According to ML-r2SCAN, Mn2V4CrRu in P-6m2 has an average elastic wave velocity v_m of 3.93 km/s.
According to ML-r2SCAN, La3IrPt in R3 has an average elastic wave velocity v_m of 1.48 km/s.